Properties predicted by machine learning

Crystal; Space group; Case; Theory; Remark; Result
Sc2In3Ge5Mo5O30; P4_2nm; at T = 300 K; ML-r2SCAN+U; -; isotopically pure lattice thermal conductivity 11 W/(m K)
PtS2 monolayer contacted by Au(100); -; -; ML-r2SCAN+rVV10; -; unrelaxed work of separation 0.9 J/m²
CaSnF6(01-12) deposited on SiC(110) (F-43m); -; -; ML-r2SCAN+rVV10; this method failed a lab check; work of separation 1.6 J/m²
aluminum(III) oxide; R-3c; Y_Al defect; ML-r2SCAN; further charges may be stable; transition level above valence band (+1/0) 0.9 eV